Estimated by a model fitted to DFT

formula	symmetry	case	method	result
β-Ga2O3	C2/m	sodium atom occupying a gallium site paired with phosphorus substituting for gallium	ML-estimated HSE06	binding energy (positive if they attract) (Na_Ga(0) + P_Ga(+2) → Na_Ga–P_Ga(+2)) 0.88 eV
α-GaN	-	Ca at a site normally held by Ga and Y substituting for Ga side by side	surrogate HSE06	binding energy (positive if they attract) (Ca_Ga(+1) + Y_Ga(0) → Ca_Ga–Y_Ga(+1)) 0.07 eV
quartz-type GeO2	-	As_O-Na_Ge pair	ML-HSE06	energy lowering upon pairing, As_O(+2) + Na_Ge(+1) → As_O–Na_Ge(+3) 7.53 eV
diamond-cubic Ge	-	copper interstitial paired with a potassium atom at an interstitial site	ML-estimated HSE06	pair binding energy at total charge 0 0.02 eV